Estimated by a model fitted to DFT

Crystal	Method	Remark	Result
Ir3Ge7(100) on top of Cu2ZnGeTe4(001)	ML-predicted r²SCAN+rVV10	this method failed a lab check: work of separation	ideal work of separation (W_sep) 1.32 J/m^2
MnSb(10-10) on top of SiO2(100) (I-42d)	ML-predicted r²SCAN+rVV10	this method failed a lab check: work of separation	ideal work of separation (W_sep) 1.53 J/m^2
Nb4N5(100) on top of InSiTe3(0001)	ML-predicted r²SCAN+rVV10	this method failed a lab check: work of separation	ideal work of separation (W_sep) 1.18 J/m^2
Ir3Si(001) on top of Si(100)	ML-predicted r²SCAN+rVV10	this method failed a lab check: work of separation	ideal work of separation (W_sep) 5.05 J/m^2
SrSnO3(001) on top of PrScO3(001)	ML-predicted r²SCAN+rVV10	-	ideal work of separation (W_sep) 3.09 J/m^2
Au(001) on Sc-ended ScB2(0001) (aluminium diboride structure)	ML-predicted r²SCAN+rVV10	this method has passed no lab check, and failed one on pairs that react	separation work 3.88 J/m^2
Ru(10-11) on top of Ca2ZnN2(001)	ML-predicted r²SCAN+rVV10	this method failed a lab check: work of separation	ideal work of separation (W_sep) 1.91 J/m^2
P63mc MoN(10-10) on Pm-3m ThTe(110)	ML-predicted r²SCAN+rVV10	-	ideal work of separation (W_sep) 2.99 J/m^2
FeNi(001) on top of Mo5Si3(100)	ML-predicted r²SCAN+rVV10	-	ideal work of separation (W_sep) 5.08 J/m^2
KBr(001)–NiAl(110) interface	ML-predicted r²SCAN+rVV10	this method failed a lab check: a work of adhesion's change between two substrates	separation work 0.35 J/m^2
ErSb(100) on top of Ti(10-10)	ML-predicted r²SCAN+rVV10	-	ideal work of separation (W_sep) 2.49 J/m^2
CdBr2(0001) [4H polytype] on top of Ge(111)	ML-predicted r²SCAN+rVV10	-	ideal work of separation (W_sep) 0.35 J/m^2
TmMg(110) on top of TiSe2(0001)	ML-predicted r²SCAN+rVV10	-	ideal work of separation (W_sep) 2.18 J/m^2
Ru5Si3(010) on top of Tm2O2S(0001)	ML-predicted r²SCAN+rVV10	this method failed a lab check: work of separation	ideal work of separation (W_sep) 1.7 J/m^2
Cmcm ScGe(010) on P63/mmc Ti2AlN(0001)	ML-predicted r²SCAN+rVV10	-	ideal work of separation (W_sep) 3.08 J/m^2
Hf3Si2(110) on top of HfS3(001)	ML-predicted r²SCAN+rVV10	this method failed a lab check: work of separation	ideal work of separation (W_sep) 4.18 J/m^2
WSi2(001) on top of MgCu2(100)	ML-predicted r²SCAN+rVV10	-	ideal work of separation (W_sep) 2.97 J/m^2
HfB2(10-11) on top of TaB2(10-12)	ML-predicted r²SCAN+rVV10	-	ideal work of separation (W_sep) 3.28 J/m^2
P63/mmc AlTi4N3(0001) on Fm-3m Pd(111)	ML-predicted r²SCAN+rVV10	-	ideal work of separation (W_sep) 5.67 J/m^2
YPt3(110) on top of Fe(100)	ML-predicted r²SCAN+rVV10	-	ideal work of separation (W_sep) 3.99 J/m^2
TiAl3(001) on top of NbO(100)	ML-predicted r²SCAN+rVV10	-	ideal work of separation (W_sep) 3.7 J/m^2
Ni3S2(21-31) on top of NiAs(10-10)	ML-predicted r²SCAN+rVV10	-	ideal work of separation (W_sep) 1 J/m^2
MgGa2O4(001)–V(110) interface	ML-predicted r²SCAN+rVV10	this method failed a lab check: a work of adhesion's change between two substrates	separation work 1.88 J/m^2
NaTaO3(010)–Mg(0001) interface	ML-predicted r²SCAN+rVV10	this method failed a lab check: a work of adhesion's change between two substrates	separation work 0.65 J/m^2